Estimates, from a fitted model

Columns: ML-estimated band gap [electronvolts]; ML-estimated volume per atom [Å³]
Mn0.96Fe0.04TiO3, 2.31 10.87
Gd7BSe7O5, 2.00 20.4
ZnTi2P2O10, 3.40 11.57
Cd4As3, 0.25 25.1
Cs2PtSe10, 1.39 30.2
PtSe1.98S0.02, 0.94 20.4
Si0.6P2.4Rh, 0.73 15.56
Sr2TaLaO6, 4.58 14.90